Rough figures, taken from calculations and perturbed at random.

The approximate r2SCAN+rVV10 with HSE06 band edges functional places the barrier height for electrons going from BiI₃ to CdCl₂ for CdCl2 on BiI3 at about 1.34 eV.
Question: For 1L-Bi₂Te₃/1L-GeH, what is the barrier height for electrons going from GeH to Bi₂Te₃ in approximate r2SCAN+rVV10 with HSE06 band edges? Answer: about -1.65 eV.
For reference, the approximate r2SCAN+rVV10 with HSE06 band edges barrier height for electrons going from ZrS₃ to GaS for GaS on ZrS3 is about 1.30 eV.
The table lists the approximate r2SCAN+rVV10 with HSE06 band edges barrier height for electrons going from Mo₀.₂₅W₀.₇₅Te₂ to PtSSe for PtSSe on Mo0.25W0.75Te2 as about -0.20 eV.
With the approximate r2SCAN+rVV10 with HSE06 band edges functional, the barrier height for electrons going from PbI₂ to CdBr₂ for 1L-CdBr₂/1L-PbI₂ works out to 0.11 eV.
The barrier height for electrons going from GaS to InOBr that approximate r2SCAN+rVV10 with HSE06 band edges assigns to InOBr on GaS is -1.53 eV.
Checked the approximate r2SCAN+rVV10 with HSE06 band edges barrier height for electrons going from BiClTe to PtSe₂ for PtSe2 on BiClTe and got 0.49 eV.
Q: What is the approximate r2SCAN+rVV10 with HSE06 band edges barrier height for electrons going from MoSe₂ to Mo₀.₇₅W₀.₂₅Se₂ for 1L-Mo₀.₇₅W₀.₂₅Se₂/1L-MoSe₂? A: -0.33 eV.
Entry for PbO on HfNBr: approximate r2SCAN+rVV10 with HSE06 band edges barrier height for electrons going from HfNBr to PbO = about 1.83 eV.
The approximate r2SCAN+rVV10 with HSE06 band edges prediction for the barrier height for electrons going from ZrNBr to GaS of 1L-GaS/1L-ZrNBr is 1.09 eV.
At the approximate r2SCAN+rVV10 with HSE06 band edges level, the barrier height for electrons going from MoSi₂N₄ to MgPSe₃ for 1L-MgPSe₃/1L-MoSi₂N₄ is about 0.71 eV.
For the barrier height for electrons going from PtSTe to Sb₂Te₂Se for 1L-Sb₂Te₂Se/1L-PtSTe, the approximate r2SCAN+rVV10 with HSE06 band edges value is -0.54 eV.
In this work, the barrier height for electrons going from ZrSeS to LaOI for LaOI on ZrSeS at the approximate r2SCAN+rVV10 with HSE06 band edges level is about 2.52 eV.
In this work, the barrier height for electrons going from ZrSe₂ to SnS for 1L-SnS/1L-ZrSe₂ (remark: unreliable, as it has next to no gap) at the approximate r2SCAN+rVV10 with HSE06 band edges level is 1.65 eV.
Within the approximate r2SCAN+rVV10 with HSE06 band edges approximation, the barrier height for electrons going from MgPSe₃ to WS₂ for 1L-WS₂/1L-MgPSe₃ takes the value -0.33 eV.
